# ML estimates for real and hypothetical materials (not simulated directly)

[ML-DFT (r2SCAN)] Hf4ZnAu3 (P4mm, no. 99), neutral V_Zn, Zn-rich growth conditions: formation energy = 1.64 eV
[ML-HSE06 with spin-orbit coupling where it matters, averaged at 300 K, over all directions] Cd4SeS3 (Pmn21): mean hole mass in HSE06 = 1.05 mₑ
[an ML model of the study of adsorption in HSE06 (starting from r2SCAN's structures)] Hf5C4N (C2/m, no. 12), (101) face: adsorption energy of CO by HSE06 = -1.17 eV
[ML-r2SCAN+D3] amorphous GaSiSeS (atomic ratio Ga:Si:Se:S = 27:35:23:15) (remark: a learned potential made the glass): formation energy = -0.34 eV/atom
[ML-hybrid DFT (HSE06)] Cu2ZnMo2O8 (I41cd, no. 110), (001) face, from the bulk band edges: ionization energy = 6.75 eV
[ML-r2SCAN with HSE06 band edges] TaSn2 on Si(111) (remark: this method failed a lab check): electron barrier = 0.55 eV
[ML-r2SCAN+rVV10] Co(O2)2F2 (Pca21, no. 29) (remark: without LO-TO splitting): highest zone-center phonon frequency = 1575 cm-1
[an ML model of the study of adsorption in HSE06+D4 (starting from r2SCAN's structures)] MgIn4Ga (Pmmm, no. 47), (110) face: adsorption energy of N by HSE06+D4 = 0.49 eV
[ML-DFT (r2SCAN)] CsBS2 (Immm, no. 71), neutral V_S, S-rich growth conditions: formation energy = 3.42 eV
[ML-r2SCAN with HSE06's shift] amorphous Al–Ba–Hf–La–O–N (22.5 at.% Al, 10.8 at.% Ba, 8.1 at.% Hf, 3.6 at.% La, 33 at.% O and 22 at.% N) (remark: a learned potential made the glass; this method failed a lab check): predicted Tauc gap = 3.63 eV
[ML-DFT (r2SCAN)] Ir32ZnNi31 (R3m): predicted band gap = 0.00 eV
[ML-r2SCAN+U] MgFeP4O12 (C2/c, no. 15), at a temperature of 300 K: isotopically pure lattice thermal conductivity = 1.97 W/(m K)
[ML-r2SCAN+rVV10] amorphous Si78Al9Sr7B6 oxide (remark: a learned potential made the glass): density = 2.42 g/cm³
[ML-r2SCAN with HSE06 band edges] MgSc2Se4 (magnesium scandium selenide) (Fd-3m, no. 227), N_Se, growth conditions most conducive to defect formation (remark: further charges may be stable): formation energy with Fermi level in mid gap = 1.59 eV
[ML-DFT (r2SCAN)] crystalline Hf3WN4 on amorphous SiO2 (remark: a learned potential made the glass; this method failed a lab check): effective work function = 4.73 eV
[ML-r2SCAN+rVV10] Ti9Se2(010) with an Ag3Sn(001) overlayer (remark: this method failed a lab check): work of separation = 1.80 J/m²